Approximate values from a learned model for real and hypothetical materials:

Calculations on AuVON$_{2}$ (space group P2$_{1}$2$_{1}$2$_{1}$, no. 19) with ML-DFT-r2SCAN yield an average electron effective mass of 1.26 m_e.
With ML-DFT-r2SCAN, we obtain for RaCuTi$_{2}$O$_{6}$ (space group I4/mmm, no. 139) an average electron effective mass of 3.8 m_e.
Calculations on K$_{2}$TlZnAsSe$_{4}$ (space group P1, no. 1) with ML-r2SCAN+rVV10 yield an average electron effective mass of 0.67 m_e.
With ML-r2SCAN+rVV10, we obtain for Tl$_{4}$Y$_{3}$BiS$_{8}$ (space group R$\bar{3}$m, no. 166) an average electron effective mass of 0.38 m_e.
Calculations on KCl (space group Fm-3m) with ML-r2SCAN+rVV10 yield an average electron effective mass of 0.44 m_e.
Calculations on Sr$_{8}$Sb$_{4}$TeS (space group I$\bar{4}$, no. 82) (carriers: both) with ML-HSE06 with spin-orbit coupling where it matters yield an average electron effective mass of 0.45 m_e.
With ML-DFT-r2SCAN, we obtain for YHg2SbO6 (space group R3) an average electron effective mass of 0.28 m_e.
With ML-DFT-r2SCAN, we obtain for NaGaAsH (space group P3m1, no. 156) an average electron effective mass of 0.132 m_e.
Calculations on CsNbBAsO$_{6}$ (space group Pna2$_{1}$, no. 33) with ML-DFT-r2SCAN yield an average electron effective mass of 2.04 m_e.
With ML-r2SCAN+rVV10, we obtain for CoH$_{2}$Cl$_{2}$ (space group P4$_{2}$/mmc, no. 131) an average electron effective mass of 20.0 m_e.
With ML-r2SCAN+U, we obtain for CuSbF$_{5}$ (space group I23, no. 197) an average electron effective mass of 19.4 m_e.
Calculations on C$_{14}$H$_{17}$FO$_{2}$ (space group P2$_{1}$, no. 4) with ML-r2SCAN+rVV10 yield an average electron effective mass of 7.4 m_e.
Calculations on GaCoIrO6 (space group P312) with ML-r2SCAN+U yield an average electron effective mass of 2.29 m_e.
With ML-DFT-r2SCAN, we obtain for LuNbO3 (space group P-1) an average electron effective mass of 3.1 m_e.
With ML-HSE06 with spin-orbit coupling where it matters, over all directions, we obtain for cadmium sulfate (space group Pna2$_{1}$, no. 33) an average electron effective mass of 0.46 m_e.
Calculations on CuAu$_{2}$PS$_{4}$ (space group P1, no. 1) with ML-DFT-r2SCAN yield an average electron effective mass of 0.46 m_e.
Calculations on MgZnBeS$_{3}$ (space group Pmn2$_{1}$, no. 31) with ML-r2SCAN+rVV10 yield an average electron effective mass of 0.39 m_e.
Calculations on KMn(CO$_{3}$)F (space group P$\bar{6}$c2, no. 188) with ML-r2SCAN+U yield an average electron effective mass of 0.65 m_e.
Calculations on Ca5Zn15Si20As22P18 (space group P21) with ML-DFT-r2SCAN yield an average electron effective mass of 0.59 m_e.
Calculations on Li$_{3}$NiMg$_{3}$O$_{8}$ (space group Cmm2, no. 35) with ML-r2SCAN+U yield an average electron effective mass of 2.38 m_e.
With ML-DFT-r2SCAN, we obtain for Rb$_{3}$NaMgU$_{3}$N$_{8}$ (space group R$\bar{3}$m, no. 166) an average electron effective mass of 4.8 m_e.
With ML-DFT-r2SCAN, we obtain for MgZn$_{3}$S$_{4}$ (space group Pmc2$_{1}$, no. 26) an average electron effective mass of 0.224 m_e.
Calculations on Cs2TiCl6 (space group Fm-3m) with ML-r2SCAN+rVV10 yield an average electron effective mass of 4.9 m_e.
Calculations on CsCaYF$_{6}$ (space group Imma, no. 74) with ML-DFT-r2SCAN yield an average electron effective mass of 0.60 m_e.